Calculated results with some random noise added

{"compound": "monoclinic HfO2", "space_group": "P21/c", "system": "Zr_Hf-Cu_i pair", "method": "approximate HSE06", "fixed-charge binding energy for Zr_Hf(0) + Cu_i(-1) → Zr_Hf–Cu_i(-1) [eV]": 0.22}